A fitted model's guesses (not first-principles results)

crystal, theory, remark, result
amorphous Hf65Sr35 oxide, ML-r2SCAN with HSE06's shift, a learned potential made the glass; this method failed a lab check, predicted Tauc band gap 5.5 eV
"amorphous As-Te-Ge-Se-S (28 at.% Te, 27 at.% Ge, 10 at.% Se and 6 at.% S, balance As)", ML-r2SCAN+D3, a learned potential made the glass, formation energy per atom 0.0 eV/atom
I41/amd Mo2N(001) on P63/mmc MoSe2(0001), ML-r2SCAN+rVV10, this method failed a lab check, interface separation energy 1.2 J m⁻²
"amorphous Ge-Se-Si (38 at.% Se and 13 at.% Si, balance Ge)", ML-r2SCAN+rVV10, a learned potential made the glass, material density 4.5 g/cm^3